Surrogate-model predictions

Crystal	Theory	Remark	W_sep [J/m^2]
zinc fluoride (101) with a ruthenium(10-11) overlayer	estimated r2SCAN+rVV10	this method failed a lab check: work of separation	1.2